Task: estimate the ML-DFT-r2SCAN result for Ta3Co4Zn (#166).
Answer: shear elastic modulus 93 GPa

Task: estimate the ML-DFT-r2SCAN result for CsMgBO3 (#14).
Answer: predicted bandgap energy 4.79 eV

Task: estimate the ML-r²SCAN with HSE06's shift result for melt-quenched amorphous Si26La7.8B5O41N20.2 (remark: a learned potential made the glass; this method failed a lab check).
Answer: predicted band gap energy by the Tauc method 5.06 eV

Task: estimate the ML-DFT-r2SCAN result for the PtTi2Si4(001) surface (#139).
Answer: r²SCAN adsorption energy of S -1.28 eV

Q: What does ML-DFT-r2SCAN give for a stack with a mixed oxide of lithium (50%) and titanium (50%) between amorphous SiO2 and amorphous HfO2 at a coverage of 3.6×10¹⁴ cations/cm² (remark: a learned potential made the glass; this method failed a lab check; the HfO2 is largely crystalline)?
A: The threshold voltage shift is -0.628 V.

Q: What does ML-DFT-r2SCAN give for the Ag12MoAs3Se2(001) surface (#8)?
A: The surface energy per unit area is 0.43 J m-2.

Task: estimate the ML-DFT-r2SCAN result for ThPd2Ga2 (#139).
Answer: bulk resistivity at room temperature 30.4 micro-ohm cm

Q: What does ML-DFT-r2SCAN give for the (010) surface of Zn2AlSbS2 (Cmc21)?
A: The surface energy per unit area is 0.40 J m-2.

Task: estimate the ML-DFT-HSE06 result for HLa(CN2)2 (#13).
Answer: predicted bandgap energy 4.42 eV

Task: estimate the ML-DFT-r2SCAN result for melt-quenched amorphous Si33Al3.3O49.8N14 (remark: a learned potential made the glass).
Answer: predicted bandgap with tail states 4.04 eV

Task: estimate the ML-DFT-r2SCAN result for La3As2O7Br (#136).
Answer: m_h* 1.59 m_e

Task: estimate the ML-DFT-r2SCAN result for Zr48InFe7Co8 (#148).
Answer: bulk resistivity at room temperature 212 micro-ohm cm

Q: What does ML-DFT-r2SCAN give for BaGeS3 (#62)?
A: The m_h* is 1.38 m_e.

Task: estimate the ML-r²SCAN+rVV10 result for a MoSi2(110) contact to 1L PdSe2.
Answer: work of separation without relaxation 2.11 J m-2

Task: estimate the ML-r²SCAN+rVV10 result for La6ScTe3S2 (#139).
Answer: formation energy -1.74 eV atom⁻¹

Q: What does ML-r²SCAN and r²SCAN+rVV10 give for Ga5B5As8P2 (#12)?
A: The static k value is 11.5.